# Surrogate-model predictions for real and hypothetical materials (not calculations)

[ML-r²SCAN] monoclinic BeSiNP in Cc, no. 9, (20-1)-oriented surface: E_surf = 1.92 J/m^2
[ML-r2SCAN+rVV10] SnTe2 in Imma, (121) surface: E_surf = 0.26 J/m^2